Machine-learning estimates, not calculations

| compound | functional | separation work [J/m^2] |
|---|---|---|
| SrMnO₃(100)/PrAlO₃(01-12) | estimated r2SCAN+rVV10 | 2.45 |
| NaLuS₂(10-14)/MgTe(11-20) | estimated r2SCAN+rVV10 | 0.41 |